Estimated by a model fitted to DFT

Crystal, Symmetry, System, Functional, Remark, Result
ZnTe, F-43m, "Zr migration by the vacancy mechanism, zinc-blende, on Zn's site, paired with a vacancy of Zn, charge 0", estimated hybrid DFT (HSE06), -, migration barrier 1.47 eV
wurtzite GaN, -, F dopant on a N site adjacent to an As dopant on a N site, ML-estimated hybrid DFT (HSE06), shallow levels aren't counted, ε(2+/0) − Ev 2.37 eV
4H-SiC, -, Si vacancy adjacent to an Au dopant on a Si site, ML-estimated hybrid DFT (HSE06), shallow levels aren't counted, ε(+/0) − Ev 0.15 eV
monoclinic ZrO2, "P2_1/c, monoclinic", O self-interstitial adjacent to a Zn dopant on a Zr site, ML-estimated hybrid DFT (HSE06), shallow levels aren't counted, ε(2+/+) − Ev 0.84 eV